At the ML model of a dielectric-dependent hybrid + spin-orbit coupling level, the Ba<sub>0.5</sub>Ca<sub>0.5</sub>Zr<sub>0.75</sub>Ge<sub>0.25</sub>O<sub>3</sub>–calcium titanate heterointerface, pseudomorphic on SrTiO<sub>3</sub>(001) (remark: this method failed a lab check) shows a valence-band edge of Ba<sub>0.5</sub>Ca<sub>0.5</sub>Zr<sub>0.75</sub>Ge<sub>0.25</sub>O<sub>3</sub> above that of CaTiO<sub>3</sub> of -0.45 eV. According to an ML model of a dielectric-dependent hybrid + spin-orbit coupling, β-Al1.25Ga0.75O3/β-Al0.75Ga1.25O3 on β-AlIn0.25Ga0.75O3(−201) (remark: this method failed a lab check) has a valence-band edge of β-Al<sub>1.25</sub>Ga<sub>0.75</sub>O<sub>3</sub> above that of β-Al<sub>0.75</sub>Ga<sub>1.25</sub>O<sub>3</sub> of -0.17 eV. At the ML model of a dielectric-dependent hybrid + spin-orbit coupling level, the β-Al<sub>1.25</sub>Ga<sub>0.75</sub>O<sub>3</sub>–β-Al<sub>0.25</sub>In<sub>0.5</sub>Ga<sub>1.25</sub>O<sub>3</sub> heterointerface, pseudomorphic on β-Ga<sub>2</sub>O<sub>3</sub>(001) (remark: this method failed a lab check) shows a valence-band edge of β-Al<sub>1.25</sub>Ga<sub>0.75</sub>O<sub>3</sub> above that of β-Al<sub>0.25</sub>In<sub>0.5</sub>Ga<sub>1.25</sub>O<sub>3</sub> of -0.39 eV. According to an ML model of a dielectric-dependent hybrid + spin-orbit coupling, β-Al0.5In0.5GaO3/β-Al1.25In0.5Ga0.25O3 on β-In0.25Ga1.75O3(010) (remark: this method failed a lab check) has a valence-band edge of β-Al<sub>0.5</sub>In<sub>0.5</sub>GaO<sub>3</sub> above that of β-Al<sub>1.25</sub>In<sub>0.5</sub>Ga<sub>0.25</sub>O<sub>3</sub> of 0.33 eV. According to an ML model of a dielectric-dependent hybrid + spin-orbit coupling, the strontium stannate–Ca<sub>0.5</sub>Pb<sub>0.5</sub>SnO<sub>3</sub> heterointerface, pseudomorphic on PrScO<sub>3</sub>(001) (remark: this method failed a lab check) has a valence-band edge of SrSnO<sub>3</sub> above that of Ca<sub>0.5</sub>Pb<sub>0.5</sub>SnO<sub>3</sub> of -1.37 eV. According to an ML model of a dielectric-dependent hybrid + spin-orbit coupling, the BaTi<sub>0.75</sub>Ge<sub>0.25</sub>O<sub>3</sub>–BiGaO<sub>3</sub> heterointerface, pseudomorphic on K<sub>0.5</sub>Na<sub>0.5</sub>Ta<sub>0.75</sub>Nb<sub>0.25</sub>O<sub>3</sub>(001) (remark: this method failed a lab check) has a valence-band edge of BaTi<sub>0.75</sub>Ge<sub>0.25</sub>O<sub>3</sub> above that of BiGaO<sub>3</sub> of -0.86 eV. According to an ML model of a dielectric-dependent hybrid + spin-orbit coupling, the yttrium scandate–strontium stannate heterointerface, pseudomorphic on GdScO<sub>3</sub>(001) (remark: this method failed a lab check) has a valence-band edge of YScO<sub>3</sub> above that of SrSnO<sub>3</sub> of 0.88 eV. According to an ML model of a dielectric-dependent hybrid + spin-orbit coupling, β-Ga2O3/β-Al1.5Ga0.5O3 on β-Ga2O3(001) (remark: this method failed a lab check) has a valence-band edge of β-Ga<sub>2</sub>O<sub>3</sub> above that of β-Al<sub>1.5</sub>Ga<sub>0.5</sub>O<sub>3</sub> of 0.28 eV. At the ML model of a dielectric-dependent hybrid + spin-orbit coupling level, the Ca<sub>0.5</sub>Pb<sub>0.5</sub>HfO<sub>3</sub>–lead zirconate heterointerface, pseudomorphic on PbHfO<sub>3</sub>(001) (remark: this method failed a lab check) shows a valence-band edge of Ca<sub>0.5</sub>Pb<sub>0.5</sub>HfO<sub>3</sub> above that of PbZrO<sub>3</sub> of 0.12 eV. According to an ML model of a dielectric-dependent hybrid + spin-orbit coupling, the β-Al<sub>1.5</sub>Ga<sub>0.5</sub>O<sub>3</sub>–β-Ga<sub>2</sub>O<sub>3</sub> heterointerface, pseudomorphic on β-Al<sub>1.25</sub>In<sub>0.5</sub>Ga<sub>0.25</sub>O<sub>3</sub>(010) (remark: this method failed a lab check) has a valence-band edge of β-Al<sub>1.5</sub>Ga<sub>0.5</sub>O<sub>3</sub> above that of β-Ga<sub>2</sub>O<sub>3</sub> of -0.15 eV. According to an ML model of a dielectric-dependent hybrid + spin-orbit coupling, the β-Al<sub>0.25</sub>In<sub>0.25</sub>Ga<sub>1.5</sub>O<sub>3</sub>–β-Al<sub>0.5</sub>In<sub>0.5</sub>GaO<sub>3</sub> heterointerface, pseudomorphic on β-Al<sub>1.5</sub>Ga<sub>0.5</sub>O<sub>3</sub>(−201) (remark: this method failed a lab check) has a valence-band edge of β-Al<sub>0.25</sub>In<sub>0.25</sub>Ga<sub>1.5</sub>O<sub>3</sub> above that of β-Al<sub>0.5</sub>In<sub>0.5</sub>GaO<sub>3</sub> of -0.30 eV. At the ML model of a dielectric-dependent hybrid + spin-orbit coupling level, the β-Al<sub>0.75</sub>In<sub>0.5</sub>Ga<sub>0.75</sub>O<sub>3</sub>–β-Al<sub>1.25</sub>In<sub>0.5</sub>Ga<sub>0.25</sub>O<sub>3</sub> heterointerface, pseudomorphic on β-Al<sub>0.25</sub>In<sub>0.25</sub>Ga<sub>1.5</sub>O<sub>3</sub>(010) (remark: this method failed a lab check) shows a valence-band edge of β-Al<sub>0.75</sub>In<sub>0.5</sub>Ga<sub>0.75</sub>O<sub>3</sub> above that of β-Al<sub>1.25</sub>In<sub>0.5</sub>Ga<sub>0.25</sub>O<sub>3</sub> of 0.18 eV. At the ML model of a dielectric-dependent hybrid + spin-orbit coupling level, the β-Al<sub>1.25</sub>In<sub>0.5</sub>Ga<sub>0.25</sub>O<sub>3</sub>–β-Al<sub>1.25</sub>Ga<sub>0.75</sub>O<sub>3</sub> heterointerface, pseudomorphic on β-Al<sub>0.5</sub>In<sub>1.5</sub>O<sub>3</sub>(010) (remark: this method failed a lab check) shows a valence-band edge of β-Al<sub>1.25</sub>In<sub>0.5</sub>Ga<sub>0.25</sub>O<sub>3</sub> above that of β-Al<sub>1.25</sub>Ga<sub>0.75</sub>O<sub>3</sub> of -0.08 eV. According to an ML model of a dielectric-dependent hybrid + spin-orbit coupling, KTa0.25Nb0.75O3/CaSnO3 on SrHfO3(001) (remark: this method failed a lab check) has a valence-band edge of KTa<sub>0.25</sub>Nb<sub>0.75</sub>O<sub>3</sub> above that of CaSnO<sub>3</sub> of 0.87 eV. According to an ML model of a dielectric-dependent hybrid + spin-orbit coupling, β-Al0.5In0.5GaO3/β-In0.25Ga1.75O3 on β-AlGaO3(−201) (remark: this method failed a lab check) has a valence-band edge of β-Al<sub>0.5</sub>In<sub>0.5</sub>GaO<sub>3</sub> above that of β-In<sub>0.25</sub>Ga<sub>1.75</sub>O<sub>3</sub> of 0.29 eV. At the ML model of a dielectric-dependent hybrid + spin-orbit coupling level, BiAlO3/AgTaO3 on GdScO3(001) (remark: this method failed a lab check) shows a valence-band edge of BiAlO<sub>3</sub> above that of AgTaO<sub>3</sub> of -0.01 eV.